formula; space group; system; method; remark; result
trigonal Ge3TeS2; P3m1, trigonal; -; ML-HSE06; -; ε_∞ 22.4
NiRhSi2; P4mm; -; ML-r²SCAN; -; plasma frequency 4.52 eV
junction between Al0.625Ga0.375Sb and In0.0625Al0.9375Sb on a (001) InSb substrate; -; -; ML-HSE06+SOC; this method failed a lab check; electron barrier from Al0.625Ga0.375Sb into In0.0625Al0.9375Sb 0.19 eV
monoclinic Ti5MgSrSb8O32; Pm, monoclinic; neutral O monovacancy (V_O), O-rich; ML-r²SCAN; -; defect formation enthalpy ΔH_f 2.70 eV
Cs3SrCr2F16; P-1; -; ML-r2SCAN+U and HSE06; -; ε_∞ 2.57
ZrRh3(100) contact on GaP(110); -; -; ML-r2SCAN+rVV10 with HSE06 band edges; this method failed a lab check; n-type Schottky barrier height 1.26 eV
orthorhombic MnPd3Ca; Cmcm, orthorhombic; -; ML-r²SCAN; -; plasma frequency 3.35 eV
Be36Hf4BiN3; P-3m1; (11-20) surface; ML-RPBE; -; RPBE-calculated chlorine adsorption energy ΔE_Cl* -2.18 eV
junction between GaAs and In0.875Ga0.125Sb0.6875P0.3125 on a (110) Ge substrate; -; -; ML-HSE06+SOC; this method failed a lab check; hole barrier from GaAs into In0.875Ga0.125Sb0.6875P0.3125 -1.04 eV
monoclinic Ba11P4Te5; C2, monoclinic; -; ML-r²SCAN; -; shear modulus of elasticity 16.7 GPa
rhombohedral LuGd3Ge4O14; R-3m, rhombohedral; -; ML-r²SCAN; -; hole mass 2.27 m₀
crystalline Al–a-ZrO2 interface, with 7 O/nm² at the interface; -; -; ML-r²SCAN; a learned potential made the glass; unrelaxed W_sep 3.57 J/m²
Pd(111) on B2O3(01−11) (trigonal boria structure); -; -; ML-r2SCAN+rVV10 with HSE06 band edges; -; n-type Schottky barrier height 3.77 eV
amorphous (Y2O3)0.429(TiO2)0.371(GeO2)0.2; -; -; an ML model of a learned potential; -; ρ 4.77 g/cc
monolayer SnS2 on Cu(111); -; -; ML-r2SCAN+rVV10 with HSE06 band edges; this method failed a lab check; n-type Schottky barrier height 0.25 eV
monoclinic Y4RaTe7; Pc, monoclinic; temperature: 300; ML-r²SCAN; -; isotropic average of the lattice thermal conductivity tensor at 300 K without isotopic disorder (phonon Boltzmann equation, r2SCAN meta-GGA) 0.55 W m-1 K-1